These calculated values have been blurred a little, so none is exact

polar orthorhombic hafnium dioxide in Pca2<sub>1</sub>, indium interstitial migration, q = +3 by approximate r²SCAN (remark: r2SCAN's barrier changed by +0.53 eV from the smaller supercell to the larger, so it may not be converged in the cell's size) => E<sub>mig</sub> along [0 0 1] 2.22 eV